crystal  space group  functional  direction-averaged phonon thermal conductivity of the isotopically pure crystal at 300 K from the Boltzmann transport equation with r2SCAN [W/m-K]
BeCuGaSe3  Cm  ML-DFT-r2SCAN  11.2